Rough figures, taken from calculations and perturbed at random

Q: What does approximate HSE06 give for the first-neighbour pair formed by one Lu atom in place of a host Hf atom and the W_Hf substitutional defect in monoclinic HfO2?
A: The transition level above valence band (0/-1) is 3.83 eV.

Q: What does approximate HSE06 give for a pair made of Mg on the Si site and vanadium on the Si site in 4H-SiC?
A: The (0/-1) CTL above the VBM is 0.85 eV.